Estimated by a model fitted to DFT

At the surrogate r2SCAN+rVV10 level, the rhombohedral PtTe(0001)/SiO2(100) (P4_12_12) interface (remark: this method failed a lab check: work of separation) shows a work of separation of 1.1 J/m².

According to surrogate r2SCAN+rVV10, Fddd TiGe2(111) on Fm-3m TiN(100) has a work of separation of 1.1 J/m².

According to surrogate r2SCAN+rVV10, the cubic LaRh2(110)/orthorhombic NiGe(101) interface has a work of separation of 3.5 J/m².

According to surrogate r2SCAN+rVV10, the α-Ti2Se(110)/monoclinic Nb2Se(100) interface has a work of separation of 2.5 J/m².

At the surrogate r2SCAN+rVV10 level, Pmn21 Ag3PS4(010) on Pnma GeS(100) shows a work of separation of 0.4 J/m².

According to surrogate r2SCAN+rVV10, the tetragonal Pd4S(001)/orthorhombic Pd7Se4(100) interface has a work of separation of 2.9 J/m².

According to surrogate r2SCAN+rVV10, the cubic Laves phase YRh2(110)/α-GaF3(01-12) interface (remark: this method failed a lab check: work of separation) has a work of separation of 1.9 J/m².

At the surrogate r2SCAN+rVV10 level, the normal spinel MgIn2S4(100)/orthorhombic perovskite CaMnO3(010) interface shows a work of separation of 1.5 J/m².